{"compound": "La15Rh12SnTi2", "space_group": "P-31m", "method": "ML-r²SCAN", "width of hyperbolic range [eV]": 0.000}
{"compound": "AgSbSn6", "space_group": "Pna21", "method": "ML-r²SCAN", "width of hyperbolic range [eV]": 0.000}
{"compound": "YNi10Si2", "space_group": "P4/nmm", "method": "ML-r²SCAN", "width of hyperbolic range [eV]": 0.000}
{"compound": "PdPt2Sr4", "space_group": "R-3m", "method": "ML-r²SCAN", "width of hyperbolic range [eV]": 0.000}
{"compound": "Co5FeHf4", "space_group": "P4/mmm", "method": "ML-r²SCAN", "width of hyperbolic range [eV]": 0.000}
{"compound": "EuScAl15Fe7", "space_group": "Pbam", "method": "ML-r²SCAN", "width of hyperbolic range [eV]": 0.000}
{"compound": "Cu3PtSi4Sr2", "space_group": "R3m", "method": "ML-r²SCAN", "width of hyperbolic range [eV]": 0.000}
{"compound": "Au3Ir10Sb6Sr3Ta5", "space_group": "Pm", "method": "ML-r2SCAN+rVV10", "width of hyperbolic range [eV]": 0.000}
{"compound": "Ga2InPt8", "space_group": "C2/m", "method": "ML-r²SCAN", "width of hyperbolic range [eV]": 0.000}
{"compound": "Ge3Ir4Mg", "space_group": "R-3m", "method": "ML-r²SCAN", "width of hyperbolic range [eV]": 0.000}
{"compound": "Ce2Hf3NPTi3", "space_group": "I-4m2", "method": "ML-r²SCAN", "width of hyperbolic range [eV]": 0.000}
{"compound": "Ag9Zn2Zr", "space_group": "Cmcm", "method": "ML-r²SCAN", "width of hyperbolic range [eV]": 0.000}